A fitted model's guesses for materials that may not exist

ML-r2SCAN with HSE06 band edges run on BaLaBiCuO5 (P4mm), Sn_Bi defect, growth conditions giving the lowest defect formation energy (remark: further charges may be stable) finished: defect formation energy at the valence band maximum (q = -1) = 2.7 eV
ML-r2SCAN with HSE06 band edges run on SrZnP3O2N5 (P2_1/c), Zn_Sr defect, growth conditions giving the lowest defect formation energy (remark: further charges may be stable) finished: defect formation energy at the valence band maximum (q = -1) = 6.2 eV